ML estimates for possibly hypothetical materials (not simulated directly)

With ML-DFT (r2SCAN), we obtain for glassy (Ga2O3)0.51(B2O3)0.26(In2O3)0.23 (remark: a learned potential made the glass) a static relative permittivity εr of 10.5.

With ML-DFT (r2SCAN), we obtain for glassy Mg74C14H12 (at.%, mass density 2.336 g cm⁻³) (remark: a learned potential made the glass) a static relative permittivity εr of 14.5.

Calculations on glassy Si0.56Al0.44O1.208N0.381 with ML-DFT (r2SCAN) (remark: a learned potential made the glass) yield a static relative permittivity εr of 6.84.

Calculations on glassy (SiO2)0.88(MgO)0.12 with ML-DFT (r2SCAN) (remark: a learned potential made the glass) yield a static relative permittivity εr of 4.40.

With ML-DFT (r2SCAN), we obtain for glassy (In2O3)0.338(SiO2)0.561(Ta2O5)0.101 (remark: a learned potential made the glass) a static relative permittivity εr of 10.8.

Calculations on glassy (Al2O3)0.274(PbO)0.382(SiO2)0.344 with ML-DFT (r2SCAN) (remark: a learned potential made the glass) yield a static relative permittivity εr of 10.0.

With ML-DFT (r2SCAN), we obtain for amorphous Si54Y29Ca17 oxynitride with 28% N (remark: a learned potential made the glass) a static relative permittivity εr of 11.4.

Calculations on glassy (B2O3)0.597(SiO2)0.319(La2O3)0.084 with ML-DFT (r2SCAN) (remark: a learned potential made the glass) yield a static relative permittivity εr of 5.42.

Calculations on glassy (Ga2O3)0.17(TeO2)0.292(ZnO)0.292(SnO2)0.246 with ML-DFT (r2SCAN) (remark: a learned potential made the glass) yield a static relative permittivity εr of 14.0.

Calculations on glassy Ge25Si24Te19Se32 (at.%) with ML-DFT (r2SCAN) (remark: a learned potential made the glass) yield a static relative permittivity εr of 12.8.

Calculations on amorphous Si37Ti26Sr22K15 oxide with ML-DFT (r2SCAN) (remark: a learned potential made the glass) yield a static relative permittivity εr of 10.1.

With ML-DFT (r2SCAN), we obtain for amorphous P92O8 at 2.312 g/cm³ (remark: a learned potential made the glass) a static relative permittivity εr of 14.8.

Calculations on glassy Ge0.46Al0.34Sn0.2O1.471N0.239 with ML-DFT (r2SCAN) (remark: a learned potential made the glass) yield a static relative permittivity εr of 10.4.

With ML-DFT (r2SCAN), we obtain for glassy (WO3)0.51(TeO2)0.49 (remark: a learned potential made the glass) a static relative permittivity εr of 20.5.

With ML-DFT (r2SCAN), we obtain for glassy (ZrO2)0.709(HfO2)0.233(Al2O3)0.058 (remark: a learned potential made the glass) a static relative permittivity εr of 21.4.

With ML-DFT (r2SCAN), we obtain for amorphous Cu79Ti21 oxide (remark: a learned potential made the glass) a static relative permittivity εr of 17.5.

Calculations on glassy (Bi2O3)0.37(ZrO2)0.63 with ML-DFT (r2SCAN) (remark: a learned potential made the glass) yield a static relative permittivity εr of 25.3.

With ML-DFT (r2SCAN), we obtain for glassy Nb29Al20Ge29Sb22 (at.%) (remark: a learned potential made the glass) a static relative permittivity εr of 20.1.

With ML-DFT (r2SCAN), we obtain for amorphous Al51Sc24Sb19Hf6 oxide (remark: a learned potential made the glass) a static relative permittivity εr of 12.7.

With ML-DFT (r2SCAN), we obtain for glassy In9Ge13Se78 (at.%) (remark: a learned potential made the glass) a static relative permittivity εr of 10.5.

With ML-DFT (r2SCAN), we obtain for glassy Fe72H28 (at.%, mass density 1.778 g cm⁻³) (remark: a learned potential made the glass) a static relative permittivity εr of 11.5.

With ML-DFT (r2SCAN), we obtain for amorphous Ga76Ir24 oxide (remark: a learned potential made the glass) a static relative permittivity εr of 11.9.

Calculations on glassy Ga21Y5P6Se68 (at.%) with ML-DFT (r2SCAN) (remark: a learned potential made the glass) yield a static relative permittivity εr of 12.0.

With ML-DFT (r2SCAN), we obtain for glassy (WO3)0.958(Y2O3)0.042 (remark: a learned potential made the glass) a static relative permittivity εr of 11.2.